ML estimates for possibly hypothetical materials

Fm-3m MgSe(100) on P-1 CaGe2O5(010) was studied in ML-r2SCAN+rVV10, where its minimum interfacial distance equals 1.98 Å.